# Estimates from a network trained on simulations for real and hypothetical materials (not calculations)

glassy As26Ge4Se70 by ML-r²SCAN with HSE06's shift (remark: a learned potential made the glass; this method failed a lab check) → predicted optical band gap (Tauc) 1.60 eV
amorphous Zr59Nb29Bi12 oxide by ML-r²SCAN with HSE06's shift (remark: a learned potential made the glass; this method failed a lab check) → predicted optical band gap (Tauc) 4.17 eV
amorphous Fe71Hf22Si5Al2 oxynitride with 33% N by ML-r²SCAN with HSE06's shift (remark: a learned potential made the glass; this method failed a lab check) → predicted optical band gap (Tauc) 3.26 eV
glassy 30.3Lu2O3–48.5ZrO2–21.2La2O3 (mol%) by ML-r²SCAN with HSE06's shift (remark: a learned potential made the glass; this method failed a lab check) → predicted optical band gap (Tauc) 5.22 eV
glassy 85.3Y2O3–10.8P2O5–3.9GeO2 (mol%) by ML-r²SCAN with HSE06's shift (remark: a learned potential made the glass; this method failed a lab check) → predicted optical band gap (Tauc) 5.35 eV
melt-quenched amorphous Ge33Ta67 by ML-r²SCAN with HSE06's shift (remark: a learned potential made the glass; this method failed a lab check) → predicted optical band gap (Tauc) 2.79 eV
amorphous HfAlZrLaOxNy (Hf:Al:Zr:La = 62:20:11:7, O:N = 88:12) by ML-r²SCAN with HSE06's shift (remark: a learned potential made the glass; this method failed a lab check) → predicted optical band gap (Tauc) 4.29 eV
amorphous Ge33Te52Ga15 by ML-r²SCAN with HSE06's shift (remark: a learned potential made the glass; this method failed a lab check) → predicted optical band gap (Tauc) 0.53 eV
amorphous Te46Ti26Zr18Al10 oxide by ML-r²SCAN with HSE06's shift (remark: a learned potential made the glass; this method failed a lab check) → predicted optical band gap (Tauc) 3.77 eV
amorphous Y55Ca20Al20Co5 oxide by ML-r²SCAN with HSE06's shift (remark: a learned potential made the glass; this method failed a lab check) → predicted optical band gap (Tauc) 4.58 eV
glassy 43.9Ta2O5–31.7TiO2–24.5ZrO2 (mol%) by ML-r²SCAN with HSE06's shift (remark: a learned potential made the glass; this method failed a lab check) → predicted optical band gap (Tauc) 4.41 eV
glassy Ge47Si26S18Te9 by ML-r²SCAN with HSE06's shift (remark: a learned potential made the glass; this method failed a lab check) → predicted optical band gap (Tauc) 0.73 eV